# Output of a DFT surrogate (not calculations)

formula, symmetry, theory, predicted band gap [eV]
Cr3CaLi4O12, "I-42d, no. 122", ML-DFT (r2SCAN), 2.86